Machine-learning estimates, not calculations

ML-HSE06 gives substitutional Sc on the Al site immediately neighbouring an extra H atom between lattice sites in α-Al2O3 (remark: shallow levels aren't counted) a (+1/-1) level measured from the valence band maximum of 5.21 eV.
surrogate HSE06 gives a nearest-neighbor pair of a Co interstitial and Sc at a Hf site in monoclinic HfO2 (remark: shallow levels aren't counted) a ε(-1/-2) − E_V of 5.3 eV.